{"compound": "K6Ba2Na2SiW6O26", "space_group": "Ia-3", "system": "at T = 300 K", "method": "ML-r²SCAN", "isotopically pure lattice thermal conductivity [W/(m K)]": 0.66}
{"compound": "La9Co2Sn3", "space_group": "P-3m1", "method": "ML-r²SCAN", "energy of formation [eV per atom]": -0.47}